Estimated by a model fitted to DFT

ML-HSE06 gives an extra, interstitial O atom beside a Ga vacancy in wurtzite GaN [P63mc] a binding energy associated with v_Ga(-1) + O_i(0) → v_Ga–O_i(-1) of 2.2 eV.
estimated HSE06 predicts that one Be atom in place of a host Hf atom in the first coordination shell of a single Mn interstitial in HfZrO4 [Pc] (an ordered alloy) has a Fermi-level-dependent binding energy at the conduction band's bottom of 0.32 eV.
ML-estimated HSE06 predicts that the Fe_Hf-F_i pair in monoclinic HfO2 has a complex binding energy, Fe_Hf(-2) + F_i(-1) → Fe_Hf–F_i(-3) of -0.16 eV.
surrogate HSE06 gives Mg substituting for Al paired with Mg on the Al site in sapphire (Al2O3) a complex binding energy for total charge -1 of 0.25 eV.
surrogate HSE06 gives a complex of hafnium at a tungsten site and a cobalt atom at an interstitial site in bulk 2H-WSe2 a fixed-charge binding energy (q = -1) of 1.01 eV.
estimated HSE06 gives the Cu_i-F_i pair in monoclinic ZrO2 a binding energy (positive if they attract) (between neutral defects) of 4.02 eV.
ML-predicted HSE06 predicts that strontium at a gallium site beside a selenium atom occupying an oxygen site in beta-Ga2O3 [C2/m] has a fixed-charge binding energy (q = -1) of -0.07 eV.
ML-estimated HSE06 gives Ga on Be's site next to a vacancy of O in bromellite (BeO) a binding energy (positive if they attract) (Ga_Be(-1) + v_O(0) → Ga_Be–v_O(-1)) of 3.13 eV.
estimated HSE06 predicts that interstitial manganese beside a fluorine atom occupying an arsenic site in zinc-blende GaAs [F-43m] has a binding energy associated with F_As(+2) + Mn_i(+1) → F_As–Mn_i(+3) of -0.06 eV.
ML-HSE06 predicts that the Lu-on-Ti substitution and an extra H atom between lattice sites on neighbouring sites in anatase TiO2 has a fixed-charge binding energy (q = 0) of 0.05 eV.
estimated HSE06 gives Al on Si's site next to Ge on C's site in 4H-SiC a binding energy of the pair in charge state -1 of -0.26 eV.
ML-estimated HSE06 predicts that the nearest-neighbour configuration of an extra Zn atom between lattice sites and Ge substituting for Zn in wurtzite ZnO [P63mc] has a binding energy (positive if they attract) (between neutral defects) of 1.02 eV.